Rough figures, taken from calculations and perturbed at random

Task: estimate the approximate hybrid DFT (HSE06) result for Sc on Hf's site next to Si on Hf's site in HfO2 in Pca21.
Answer: E_bind for Sc_Hf^- + Si_Hf^+ -> (Sc_Hf-Si_Hf)^0 (isolated defects minus complex) 0.31 eV

Q: What does approximate hybrid DFT (HSE06) give for a Mg_Si-Mg_Si pair in 4H-silicon carbide (remark: Mg_Si–Mg_Si can rearrange into a lower defect)?
A: The (−/0) acceptor level above the valence band is 0.77 eV.

Q: What does approximate hybrid DFT (HSE06) give for Sr on Hf's site next to Y on Zr's site in HfZrO4 in Pc (an ordered alloy) (remark: the host may rearrange around Sr_Hf–Y_Zr(0))?
A: The (−/0) acceptor level above the valence band is 1.5 eV.

Task: estimate the approximate hybrid DFT (HSE06) result for a Ti_Al-Ga_Al pair in sapphire (alumina).
Answer: (−/0) acceptor level above the valence band 6.64 eV